# Neural-network predictions for real and hypothetical materials

[ML-PBEsol] In2MgAs [P21/m]: modulus of elasticity in tension = 51 GPa
[ML-r2SCAN] ZnMnSeTe [#160]: modulus of elasticity in tension = 52 GPa